Output of a DFT surrogate for real and hypothetical materials (not first-principles results):

[ML-HSE06] CsAlSe3 (space group P21/c): estimated bandgap = 2.92 eV
[ML-HSE06] In9Bi4Sb2Te13 (space group Pm): estimated bandgap = 0.00 eV
[ML-HSE06] VScN3 (space group P1): estimated bandgap = 1.44 eV
[ML-HSE06] RbLiUTe3 (space group I4/m): estimated bandgap = 1.77 eV